ML-r²SCAN+rVV10 gives AgMg(110) on an Al-terminated LiAlO<sub>2</sub>(101) (γ-LiAlO2 type) substrate (remark: this method failed a lab check) an interfacial cleavage energy of 1.57 J/m2.
ML-r²SCAN+rVV10 gives Ca(111) on a Li<sub>2</sub>CO<sub>3</sub>(001) (zabuyelite type) substrate (remark: this method failed a lab check) an interfacial cleavage energy of 0.45 J/m2.
ML-r²SCAN+rVV10 predicts that In(101) on a C-terminated Ti<sub>3</sub>AlC(111) (antiperovskite type) substrate (remark: this method failed a lab check) has an interfacial cleavage energy of 2.14 J/m2.
ML-r²SCAN+rVV10 predicts that Sc(0001) on a WB(112) (α-MoB type) substrate (remark: this method failed a lab check) has an interfacial cleavage energy of 4.22 J/m2.
ML-r²SCAN+rVV10 predicts that Tl(0001) on a TiSi<sub>2</sub>(010) (C49 structure) substrate (remark: this method failed a lab check) has an interfacial cleavage energy of 1.18 J/m2.
ML-r²SCAN+rVV10 predicts that Ir(111) on ZnWO4(010) (wolframite structure) (remark: this method failed a lab check) has an interfacial cleavage energy of 1.02 J/m2.
ML-r²SCAN+rVV10 predicts that Cu(001) on a Hf-terminated HfB<sub>2</sub>(0001) (aluminium diboride type) substrate (remark: this method failed a lab check) has an interfacial cleavage energy of 4.31 J/m2.
ML-r²SCAN+rVV10 gives Pt(111) on Zr-ended Zr2SnC(0001) (211 MAX structure) (remark: this method failed a lab check) an interfacial cleavage energy of 5.87 J/m2.